Neural-network predictions for known or invented materials (not calculations).

[ML-r²SCAN+rVV10] amorphous Si₂₂.₁La₈.₈Ca₅.₉O₆₃.₂ (remark: a learned potential made the glass): formation energy = -3.3 eV/atom
[ML-r²SCAN+rVV10] amorphous Al₄₀.₉O₅₄.₃N₄.₇ (remark: a learned potential made the glass): formation energy = -3.0 eV/atom